Crystal  Space group  System  Functional  Surface energy per unit area [J/m²]
Ba2AuZn5  Cmcm  (041) surface  ML-r²SCAN  0.63
(041) AcVGe surface  Cmcm  -  ML-r²SCAN  0.98